Estimated by a model fitted to DFT

Cmcm CrB(111) on R-3m RbHoS2(10-11) | ML-r²SCAN+rVV10 (remark: this method failed a lab check: work of separation) | interfacial work of separation 0.87 J/m²
film of cubic RuAl(110) on tetragonal Cs2HgO2(101) | ML-r²SCAN+rVV10 (remark: this method failed a lab check: work of separation) | interfacial work of separation 0.42 J/m²
Hf(0001) on δ-MoN-type MoN(10−11) | ML-r²SCAN+rVV10 (remark: this method has passed no lab check, and failed one on pairs that react) | interfacial work of separation 4.68 J/m²
P-1 HfZrO4(001) [baddeleyite (001)] on P21/m TiS3(001) | ML-r²SCAN+rVV10 | interfacial work of separation 0.33 J/m²
film of cubic LuRh2(100) on bcc Mo(100) | ML-r²SCAN+rVV10 | interfacial work of separation 4.82 J/m²
film of orthorhombic AuSn4(010) on cubic PbS(100) | ML-r²SCAN+rVV10 (remark: this method failed a lab check: work of separation) | interfacial work of separation 0.48 J/m²
film of cubic Pd3Sn(111) on hexagonal Ta2GaC(0001) | ML-r²SCAN+rVV10 | interfacial work of separation 4.27 J/m²
film of cubic BaMoO3(110) on bcc Ta(111) | ML-r²SCAN+rVV10 | interfacial work of separation 2.87 J/m²
film of trigonal Ni2In3(10-10) on rhombohedral MgTiO3(0001) | ML-r²SCAN+rVV10 (remark: this method failed a lab check: work of separation) | interfacial work of separation 1.15 J/m²
film of bcc Mo(100) on perovskite YScO3(001) | ML-r²SCAN+rVV10 (remark: this method failed a lab check: work of separation) | interfacial work of separation 2.47 J/m²
film of tetragonal NbTe4(100) on cubic Mg2Ge(110) | ML-r²SCAN+rVV10 (remark: this method failed a lab check: work of separation) | interfacial work of separation 0.9 J/m²
film of rhombohedral B(10-11) on rhombohedral CaSnF6(01-12) | ML-r²SCAN+rVV10 | interfacial work of separation 1.7 J/m²
film of γ-AgI(110) on tetragonal InGaSb2(112) [zincblende (110)] | ML-r²SCAN+rVV10 | interfacial work of separation 0.67 J/m²
film of hexagonal Zr(0001) on bcc Ta(111) | ML-r²SCAN+rVV10 | interfacial work of separation 4.28 J/m²
film of B2 TiRe(100) on δ-NbN(100) | ML-r²SCAN+rVV10 | interfacial work of separation 6.7 J/m²
film of monoclinic ZrTe3(10-1) on Heusler Co2MnGe(110) | ML-r²SCAN+rVV10 | interfacial work of separation 1.72 J/m²
film of cubic ZrIr3(100) on cubic YSe(100) | ML-r²SCAN+rVV10 | interfacial work of separation 3.48 J/m²
film of cubic LuRh2(110) on orthorhombic CaCl2(110) | ML-r²SCAN+rVV10 (remark: this method failed a lab check: work of separation) | interfacial work of separation 0.78 J/m²
Immm K2PtS2(001) on P42/nmc ZrO2(100) | ML-r²SCAN+rVV10 | interfacial work of separation 0.54 J/m²
film of cubic ZrMo2(110) on perovskite YScO3(100) | ML-r²SCAN+rVV10 (remark: this method failed a lab check: work of separation) | interfacial work of separation 2.39 J/m²
Pm-3m LiTl(100) on Pnma Co2Si(001) | ML-r²SCAN+rVV10 | interfacial work of separation 2.01 J/m²
Pm-3m LaCd(110) on Cmcm CrB(010) | ML-r²SCAN+rVV10 | interfacial work of separation 2.89 J/m²
film of C49 ZrSi2(010) on orthorhombic Pd7Se4(010) | ML-r²SCAN+rVV10 | interfacial work of separation 3.78 J/m²
film of cubic LaZn(110) on tetragonal ZrO2(001) | ML-r²SCAN+rVV10 (remark: this method failed a lab check: work of separation) | interfacial work of separation 1.63 J/m²